Ca2Au3Zn4In (P-4m2, no. 115) / ML-DFT (r2SCAN) / Debye temperature 166 K
Mg4CaS5 (I4/mmm, no. 139) / ML-r2SCAN+rVV10 and r2SCAN / mean longitudinal polar phonon 46 meV